Estimated by a model fitted to DFT

surrogate r²SCAN+rVV10 predicts that nickel ditelluride (0001) (P-3m1) covered by ruthenium(10-11) (P63/mmc) has a work of separation of 2.45 J/m².
surrogate r²SCAN+rVV10 gives dysprosium chloride (010) (Cmcm) covered by terbium oxytelluride (103) (I4/mmm) a work of separation of 0.82 J/m².
surrogate r²SCAN+rVV10 predicts that lithium phosphide (0001) (P63/mmc) covered by titanium carbide (100) (Fm-3m) (remark: this method failed a lab check: work of separation) has a work of separation of 0.73 J/m².
surrogate r²SCAN+rVV10 gives tantalum monoboride (111) (Cmcm) covered by BaPd(010) (Cmcm) a work of separation of 1.47 J/m².
surrogate r²SCAN+rVV10 predicts that Co2FeAl(100) (Fm-3m) covered by Zr3Ge(100) (P42/n) has a work of separation of 4.26 J/m².
surrogate r²SCAN+rVV10 gives Pm-3m LiTl(110) on I4/mmm Ba2HfS4(001) (remark: this method failed a lab check: work of separation) a work of separation of 0.85 J/m².
surrogate r²SCAN+rVV10 gives potassium hexafluorosilicate (111) (Fm-3m) covered by indium(I) iodide (010) (Cmcm) a work of separation of 0.2 J/m².
surrogate r²SCAN+rVV10 gives AlGaN2(010) (Pmc21) [wurtzite (10-10)] covered by TiRe(110) (Pm-3m) (remark: this method failed a lab check: work of separation) a work of separation of 3.2 J/m².